Estimates, from a fitted model

# ML-estimated Debye characteristic temperature [kelvin]; ML-estimated atomic volume [Å³]
SmRhSi: 254 19.3
PrNdS$_2$O: 298 21
Zn$_6$Ag$_6$Sn$_3$HgS$_{16}$: 237 22
Eu$_{0.95}$Os$_{0.4}$Fe$_{3.6}$Sb$_{12}$ (Im$\bar{3}$, No. 204): 275 23
Au$_{13}$Se (Fm$\bar{3}$c, No. 226): 141 17.7
ErTi$_2$Ga$_{3.25}$In$_{0.75}$: 343 18.2
Au$_{0.37}$Pd$_{0.63}$Te$_2$: 188 25
Ba8Ge30Ru16: 272 19.8